Estimates for ideal, clean interfaces

Crystal, Method, Remark, Work of separation [J m⁻²]
C49 ZrSi2(010)/tetragonal YB4(001) stack, ML-predicted r2SCAN+rVV10, -, 4.63
Mg(0001) bonded to Sc2Si2O7(110), ML-predicted r2SCAN+rVV10, this method failed a lab check: a work of adhesion's change between two substrates, 0.64
Fm-3m NdSe(100) on Pm-3m BaSnO3(110), ML-predicted r2SCAN+rVV10, this method failed a lab check: work of separation, 2.24
I4/mcm Hf2Si(211) on P-62m CaAgP(10-10), ML-predicted r2SCAN+rVV10, this method failed a lab check: work of separation, 2.74
R-3 Ba2BiSbO6(11-20) on R-3m B6P(10-11), ML-predicted r2SCAN+rVV10, -, 2.96
hcp Tl(10-10)/rhombohedral MgPdF6(01-12) stack, ML-predicted r2SCAN+rVV10, this method failed a lab check: work of separation, 2.71
orthorhombic RuAs2(001)/orthorhombic BaPdS2(110) stack, ML-predicted r2SCAN+rVV10, -, 1.19
hexagonal NiAs(10-10)/monoclinic Ba3As14(010) stack, ML-predicted r2SCAN+rVV10, this method failed a lab check: work of separation, 0.55
Fm-3m ZrB12(110) on Fm-3m Cu(100), ML-predicted r2SCAN+rVV10, -, 3.7
monoclinic TaSb2(001)/α2-Ti3Al(0001) stack, ML-predicted r2SCAN+rVV10, -, 3.57
Fm-3m Ir(100) on I-42d CuBSe2(101), ML-predicted r2SCAN+rVV10, this method failed a lab check: work of separation, 2.69
orthorhombic Sr2PdO3(001)/hexagonal ScAl3C3(0001) stack, ML-predicted r2SCAN+rVV10, -, 1.74
Al(111) on SiO2(001) (α-cristobalite structure), ML-predicted r2SCAN+rVV10, this method failed a lab check: a work of adhesion's change between two substrates, 1.75
R-3m PtCoO2(01-12) on P-6m2 MoP(0001), ML-predicted r2SCAN+rVV10, -, 3.84
cubic FeRh(100)/cubic TaC(100) stack, ML-predicted r2SCAN+rVV10, -, 3.04
fcc Pd(100)/tetragonal Cu2ZnGeSe4(101) stack, ML-predicted r2SCAN+rVV10, this method failed a lab check: work of separation, 2.46
I4/mmm Mn2Au(103) on Fm-3m CrN(100), ML-predicted r2SCAN+rVV10, this method failed a lab check: work of separation, 1.96
Pm-3n Nb3Au(110) on Pnma GdGaO3(100), ML-predicted r2SCAN+rVV10, this method failed a lab check: work of separation, 2.71
cubic AcH2(110)/hexagonal Be(0001) stack, ML-predicted r2SCAN+rVV10, -, 1.63
Im-3m Mo(100) on Pm-3m BaNbO3(100), ML-predicted r2SCAN+rVV10, -, 2.89
monoclinic Nb2Se3(10-1)/monoclinic Ga2Se3(010) stack, ML-predicted r2SCAN+rVV10, this method failed a lab check: work of separation, 0.3
Fm-3m Au(111) on Cmcm HfTe5(021), ML-predicted r2SCAN+rVV10, -, 0.92
bcc Mo(100)/orthorhombic RuAs2(001) stack, ML-predicted r2SCAN+rVV10, this method failed a lab check: work of separation, 3.78
Fd-3m YPt2(111) on Pnma GdGaO3(110), ML-predicted r2SCAN+rVV10, this method failed a lab check: work of separation, 2.77
rhombohedral KSmS2(0001)/hexagonal CdS(0001)A stack, ML-predicted r2SCAN+rVV10, -, 0.39
trigonal ZrS2(0001)/orthorhombic Rb2ZnCl4(001) stack, ML-predicted r2SCAN+rVV10, -, 0.21
tetragonal CuAl2(101)/cubic Na2S(111) stack, ML-predicted r2SCAN+rVV10, this method failed a lab check: work of separation, 0.52
Tl(0001) on B-ended YB2(0001) (aluminium diboride structure), ML-predicted r2SCAN+rVV10, "this method has passed no lab check, and failed one on pairs that react", 2.11
cubic LaPb3(100)/hexagonal Zr3Al3C5(0001) stack, ML-predicted r2SCAN+rVV10, -, 1.76
bcc Cr(111)/tetragonal NbTe4(100) stack, ML-predicted r2SCAN+rVV10, -, 2.17
rock-salt InTe(111)/cubic LuMg(110) stack, ML-predicted r2SCAN+rVV10, -, 1.95
Heusler Co2FeGa(111)/orthorhombic YGe(111) stack, ML-predicted r2SCAN+rVV10, -, 3.29